Machine-learning estimates, not calculations

Zr₂InN(0001) [P6₃/mmc]/Pd(111) [Fm3̄m] junction
functional: ML-estimated r2SCAN+rVV10
work of separation: 5.36 J/m²

Pt₃Sn(111) deposited on OsB₂(110)
functional: ML-estimated r2SCAN+rVV10
remark: this method has passed no lab check, and failed one on pairs that react
work of separation: 3.26 J/m²

RbNdSe₂(101̄4) [R3̄m]/Mg₂Ge(110) [Fm3̄m] junction
functional: ML-estimated r2SCAN+rVV10
work of separation: 0.79 J/m²

Im-3m Li(110) on I41md TaAs(103)
functional: ML-estimated r2SCAN+rVV10
work of separation: 1.96 J/m²

SrRuO₃(010) [Pnma]/La₂Sn₂O₇(100) [Fd3̄m] junction
functional: ML-estimated r2SCAN+rVV10
remark: this method failed a lab check: work of separation
work of separation: 1.96 J/m²

La₄Ti₃O₁₂(0001) [R3̄]/LaAlO₃(0001) [R3̄c] junction
functional: ML-estimated r2SCAN+rVV10
work of separation: 1.71 J/m²

I4/mcm SrS2(001) on I4/mmm Cs2HgO2(001)
functional: ML-estimated r2SCAN+rVV10
work of separation: 0.28 J/m²

HoS(100) [Fm3̄m]/La₂Sn₂O₇(100) [Fd3̄m] junction
functional: ML-estimated r2SCAN+rVV10
remark: this method failed a lab check: work of separation
work of separation: 1.91 J/m²

Co(0001) [P6₃/mmc]/GaN(111)A [F4̄3m] junction
functional: ML-estimated r2SCAN+rVV10
remark: this method failed a lab check: work of separation
work of separation: 3.83 J/m²

CaHI(001) [P4/nmm]/Ca₄As₂O(101) [I4/mmm] junction
functional: ML-estimated r2SCAN+rVV10
work of separation: 0.3 J/m²

Pm-3m SrTl(100) on R-3m TlErS2(0001)
functional: ML-estimated r2SCAN+rVV10
remark: this method failed a lab check: work of separation
work of separation: 1.01 J/m²

R-3m NaErS2(10-11) on Pnma MoO3(100)
functional: ML-estimated r2SCAN+rVV10
work of separation: 0.56 J/m²